Surrogate-model predictions for known or invented materials (not first-principles results)

Calculations on Ti2NbGe in P4mm, #99 with ML-r²SCAN yield a plasma energy ħω_p of 3.6 eV. With ML-r2SCAN+rVV10, we obtain for Ba3Ni2 in P1, #1 a plasma energy ħω_p of 1.4 eV. Calculations on Sr14CaMg in P4/mmm with ML-r²SCAN yield a plasma energy ħω_p of 2.2 eV. With ML-r²SCAN, we obtain for Sr2Ni3Sn5 in Ibam, #72 a plasma energy ħω_p of 3.5 eV. Calculations on HfTaC2 in R-3m, #166 with ML-r2SCAN, from the Fermi surface yield a ⟨ħω_p⟩ of 6.4 eV. With ML-r²SCAN, we obtain for Zr2Nb2Ir3Ru in Cm, #8 a plasma energy ħω_p of 3.7 eV. Calculations on Nb11O13 in P4/mmm, #123 with ML-r2SCAN, from the Fermi surface yield a ⟨ħω_p⟩ of 2.8 eV. Calculations on Zr2Mg4Al3C3 in Cmm2 with ML-r²SCAN yield a plasma energy ħω_p of 3.7 eV. With ML-r²SCAN, we obtain for Sc3TaNb18N21 in I4mm a plasma energy ħω_p of 4.7 eV. With ML-r²SCAN, we obtain for CoAg4F7 in Pm, #6 a plasma energy ħω_p of 0.6 eV. Calculations on Sr2AgGa2 in C2/m, #12 with ML-r²SCAN yield a plasma energy ħω_p of 2.7 eV. With ML-r²SCAN, we obtain for La2Mg18Sn12Sb3As8 in Cmc21, #36 a plasma energy ħω_p of 1.8 eV. Calculations on SrAg6Al6 in Immm with ML-r²SCAN yield a plasma energy ħω_p of 4.8 eV. Calculations on Sr3RhAg in P21/c, #14 with ML-r²SCAN yield a plasma energy ħω_p of 1.9 eV. With ML-r²SCAN, we obtain for Sr2Y6Nb3Si12Rh in P-1, #2 a plasma energy ħω_p of 1.8 eV. With ML-r²SCAN, we obtain for Hf8C3O2 in R3m, #160 a plasma energy ħω_p of 2.2 eV. Calculations on V2S3 in P21/m, #11 with ML-r²SCAN yield a plasma energy ħω_p of 0.5 eV. Calculations on Ca3Ni7In2 in R-3m, #166 with ML-r²SCAN yield a plasma energy ħω_p of 2.9 eV. With ML-r²SCAN, we obtain for VPd2Au5 in Pbam a plasma energy ħω_p of 3.3 eV. Calculations on Sr2Ru4GeIn3 in P-4m2, #115 with ML-r²SCAN yield a plasma energy ħω_p of 2.8 eV. With ML-r²SCAN, we obtain for Sr3CaMg2Al16 in P1, #1 a plasma energy ħω_p of 3.6 eV. Calculations on LaAl3Ge in I4mm with ML-r²SCAN yield a plasma energy ħω_p of 5.0 eV. With ML-r²SCAN, we obtain for Cu4CoGa in P4/mcc a plasma energy ħω_p of 4.5 eV. With ML-r²SCAN, we obtain for Ti14Al49CuNi14Pd2 in C2/m a plasma energy ħω_p of 2.1 eV.